Learned estimates of DFT results for materials that may not exist.

When DySc₁₀Al₂ZnSn (Cm) is calculated with ML-HSE06 (remark: 4f levels left out), the estimated energy band gap is 0.00 eV.
When K4Li2FeBr8 (P21/c) is calculated with ML-HSE06, the estimated energy band gap is 3.71 eV.